Values estimated by a neural network for possibly hypothetical materials (not calculations).

ML-DFT (r2SCAN) run on ZrSc4BeAg2S10 (space group P21) (remark: without LO-TO splitting) finished: highest phonon wavenumber at q = 0 (without LO–TO splitting) = 483 1/cm
ML-DFT (r2SCAN) run on (001)-oriented Pt12AgNi10Co surface (space group Immm) finished: WF = 4.66 eV
ML-r2SCAN+U run on Ca3AcHf4O12 (space group Pm) finished: intraband plasma frequency = 1.95 eV
ML-HSE06+SOC run on junction between Al0.625Ga0.375As0.6875P0.3125 and GaP, (110) orientation, at the in-plane lattice constant of GaAs (remark: this method failed a lab check) finished: VBM of Al0.625Ga0.375As0.6875P0.3125 relative to GaP = -0.12 eV